Estimates, from a fitted model

# ML-estimated bulk modulus [GPa]; ML-estimated Debye temperature θ_D [K]; ML-estimated formation enthalpy [eV/atom]; ML-estimated thermal conductivity [W/m·K]
Pr2Si4CN6: 150, 615, -1.34, 5.8
Nd₃Ni₂O₇: 150, 393, -2.79, 2.7
NaFe(SeO3)2: 43, 325, -1.34, 2.4
FeICl4: 13, 149, -0.70, 1.1
Ca4Ta2O9: 130, 463, -3.37, 3.7
KTiSi₂Te₆ (C2/c): 21, 156, -0.57, 0.67
Sn(SbF6)F: 19, 212, -2.43, 1.2
MoC₂: 350, 894, -0.06, 90
Dy₂SrFe₂O₇: 160, 448, -2.93, 3.9
La₀.₃₆Ce₀.₆₄Co₂P₂: 130, 450, -1.03, 4.9
Ti2BO: 220, 733, -1.88, 32
MnNiP: 130, 413, -0.60, 6.9
PbSeS₀.₄₅O₂.₅₅: 44, 206, -1.16, 1.0
La₅Y₁₁O₂₄: 140, 434, -3.87, 4.0
MnPbO₄: 170, 402, -1.42, 5.4
Y₂CoSe₄ (Fd-3m): 63, 238, -1.57, 1.7